# ML estimates for possibly hypothetical materials (not first-principles results)

compound; space group; case; method; volumetric heat capacity at constant volume [MJ/(m³ K)]
MnGe6O13; R-3, no. 148; T = 300 K; ML-r2SCAN+U; 2.74
MnP2O8; C2/c, no. 15; T = 300 K; ML-r2SCAN+U; 2.14
Hf5Pt8O25; P3m1, no. 156; T = 300 K; ML-r2SCAN; 2.61
Ca3Cu2ClO4F; I4mm, no. 107; T = 300 K; ML-r2SCAN; 2.66